Estimates, from a fitted model

Each compound, then its ML-estimated average volume per atom [Å³]
ErGe2Rh2: 17.06
EuH4Se2NO8: 11.83
K2Cu3Ge3O10: 13.96
PdTa2O7: 11.68
AgH3C5I2Br2N: 19.34
CaH3BrO5: 11.79
C3NNa8O6PZn: 13.98
Pb2Mn2SCl6: 24.5
Pt2Ti2NSb: 15.35
PrBi3TeO9: 14.86
SrSc2O4: 12.64
TaH6SeN3: 11.40
LaO2: 14.99
Ba2As2AlHO9: 14.17
FeSbAg4PbSe6: 23.8
RbYTe2O8: 14.76
CeRu2IO9: 13.46
DyAgAs2 (Pbcm): 20.3
CaO3Yb: 13.45
Rb2NaAl3Cl1.2F10.8: 14.68
Sr2Sb6Te2O21 (C2/m): 13.94
AlSrBaF7: 14.08
LuNaSe2: 24.6
Co2AgP3O10: 11.41